Surrogate-model predictions

ML-estimated r2SCAN+rVV10 run on hexagonal TaB2(10-12) on top of hexagonal Pt2Ge(10-10) finished: work of separation = 3.88 J/m²
ML-estimated r2SCAN+rVV10 run on tetragonal Co2B(110) on top of monoclinic Ni3Sn4(100) finished: work of separation = 3.95 J/m²
ML-estimated r2SCAN+rVV10 run on cubic Mo3Ga(100) on top of face-centered cubic Au(111) finished: work of separation = 3.08 J/m²
ML-estimated r2SCAN+rVV10 run on tetragonal ZnGeP2(100) on top of B1 KF(100) finished: work of separation = 0.23 J/m²
ML-estimated r2SCAN+rVV10 run on hexagonal Ru(0001) on top of tetragonal TiAlN2(110) [rock salt (100)] finished: work of separation = 2.76 J/m²
ML-estimated r2SCAN+rVV10 run on monoclinic TaAs2(10-1) on top of hexagonal CdSe(10-10) (remark: this method failed a lab check: work of separation) finished: work of separation = 0.62 J/m²
ML-estimated r2SCAN+rVV10 run on Im-3m Ta(110) on Fm-3m GeTe(100) (remark: this method failed a lab check: work of separation) finished: work of separation = 3.05 J/m²
ML-estimated r2SCAN+rVV10 run on tetragonal Pt2Si(112) on top of hexagonal NdGa2(0001) finished: work of separation = 3.26 J/m²